Neural-network predictions for real and hypothetical materials

Calculations on scheelite-type ZrGeO$_{4}$(001) covered by bcc Cr(111) with ML-r2SCAN+rVV10 with HSE06 band edges (remark: this method failed a lab check) yield an E$_{c}$ − E$_{F}$ at the interface of 1.24 eV.
With ML-r2SCAN+rVV10 with HSE06 band edges, we obtain for cubic GaN(110) covered by cubic Nb$_{3}$Sn(100) (remark: this method failed a lab check) an E$_{c}$ − E$_{F}$ at the interface of 0.81 eV.
Calculations on P4/mmm FePt(100) on P42/mnm SbO2(110) with ML-r2SCAN+rVV10 with HSE06 band edges (remark: this method failed a lab check) yield an E$_{c}$ − E$_{F}$ at the interface of 0.55 eV.
With ML-r2SCAN+rVV10 with HSE06 band edges, we obtain for hexagonal SrIn$_{2}$P$_{2}$(0001) covered by cubic Ir(111) (remark: this method failed a lab check) an E$_{c}$ − E$_{F}$ at the interface of 0.99 eV.
With ML-r2SCAN+rVV10 with HSE06 band edges, we obtain for LaCuOTe(102) (P4/nmm) covered by α-MoB(001) (remark: this method failed a lab check) an E$_{c}$ − E$_{F}$ at the interface of 1.53 eV.
Calculations on P63/mmc TaS2(0001) on R-3m LaSb5O12(10-14) with ML-r2SCAN+rVV10 with HSE06 band edges (remark: this method failed a lab check) yield an E$_{c}$ − E$_{F}$ at the interface of 3.14 eV.
Calculations on Fm-3m HfB12(111) on P63/mmc BN(0001) with ML-r2SCAN+rVV10 with HSE06 band edges (remark: this method failed a lab check) yield an E$_{c}$ − E$_{F}$ at the interface of 3.56 eV.
Calculations on Fm-3m ScSb(100) on Ia-3 Sc2O3(100), fit 3 with ML-r2SCAN+rVV10 with HSE06 band edges (remark: this method failed a lab check) yield an E$_{c}$ − E$_{F}$ at the interface of 1.53 eV.